compound & theory & density (d) [g/cc] \\
\hline
S-Si-As glass (27 at.% Si and 7 at.% As, balance S) & an ML model of a learned potential & 1.81 \\